Cu2ClF3 (Cmc21); ML-HSE06+D3; predicted VBM–CBM gap 3.53 eV
VPd₂/AlP (001) Schottky junction; ML-r²SCAN; interfacial energy γ 0.36 J/m²
RbCe2SbS8 (R-3); ML-r2SCAN+rVV10; predicted VBM–CBM gap 0.63 eV
Si₁₋ₓGeₓ (x = 0.15625)/Si₁₋ₓSnₓ (x = 0.03125) heterojunction on a (001) Si₀.₃₇₅Ge₀.₆₂₅ substrate; ML-HSE06 + spin-orbit coupling (remark: this method failed a lab check); conduction band lineup (Si₀.₉₆₈₇₅Sn₀.₀₃₁₂₅ measured from Si₀.₈₄₃₇₅Ge₀.₁₅₆₂₅) -0.05 eV
TeAsAuS₅Cl₈ (#164), (101̄0) facet; ML-r2SCAN+rVV10; IP 6.75 eV
CdHg2O3 (Pbcn); ML-r²SCAN; average LTC at 300 K excluding isotope scattering, from r2SCAN Boltzmann transport calculations 3.03 W/m-K
monolayer WS2 on VTe2; ML-r2SCAN+rVV10 with HSE06 band edges (remark: this method failed a lab check); n-type Schottky barrier 1.06 eV
MgGa (Pm-3m), (210) surface; ML-GGA-PBEsol; work function 3.87 eV
amorphous Mo80Zr20 oxide; ML-r²SCAN (remark: a learned potential made the glass); static dielectric constant 13.4
ZnCu₆AgRu₃O₂₀ (#51); ML-r²SCAN; predicted VBM–CBM gap 0.00 eV
LiCuFeSnS4 (Pc), Fe and S on each other's sites, charge: 0; ML-r2SCAN+rVV10; close anti-site pair energy 4.35 eV
amorphous (B₂O₃)₀.₈₄(Sc₂O₃)₀.₁₆; ML-r2SCAN+rVV10 (remark: a learned potential made the glass); Young modulus 49.1 GPa
ordered HgI₁.₅Cl₀.₅ (#25); ML-r2SCAN and r2SCAN+rVV10; ε(0) 11.2
Rb₁₀Te₂Se₃O₂₀ (#15); ML-r2SCANh; ε(0) 7.6
C2/c Li3TaO4(001) on P43212 ZnP2(001); ML-r2SCAN+rVV10 (remark: this method failed a lab check); work of separation per unit area 0.68 J/m²
La₆Be₂₃Si (#225); ML-r2SCAN, quasi-harmonic to first order; r²SCAN orientation-averaged coefficient of linear thermal expansion at 300 K 12.0 ppm/K